| Compound | Functional | Remark | Work of separation (WoS) [J/m2] |
|---|---|---|---|
| I41md TaP(001) on Fm-3m Fe3Si(100) | ML-r2SCAN+rVV10 | this method failed a lab check | 4.96 |
| Fm-3m LaH2(110) on I-42d CuBSe2(110) | ML-r2SCAN+rVV10 | this method failed a lab check | 1.23 |
| I4/mmm Rb2HgO2(001) on Pm-3m Sc3InN(100) | ML-r2SCAN+rVV10 | this method failed a lab check | 1.71 |
| Al (100) on top of B2O3 (01-11) | ML-r2SCAN+rVV10 | this method failed a lab check | 0.20 |
| hexagonal CdSe (10-10) on top of LaCuO3 (11-20) | ML-r2SCAN+rVV10 | this method failed a lab check | 0.89 |
| Fe (110) on top of AlB2 (10-11), coincidence cell 4 | ML-r2SCAN+rVV10 | this method failed a lab check | 3.89 |
| Pnma BaCO3(101) on Pm-3m SrMnO3(100) | ML-r2SCAN+rVV10 | this method failed a lab check | 1.20 |
| Pm-3m CoAl(111) on P6/mmm LaGa2(0001), fit 3 | ML-r2SCAN+rVV10 | this method failed a lab check | 3.81 |